Surrogate-model predictions

{"compound": "CaF₂(111) grown on MnF₂(100)", "method": "estimated r2SCAN+rVV10", "work of separation [J/m²]": 0.74}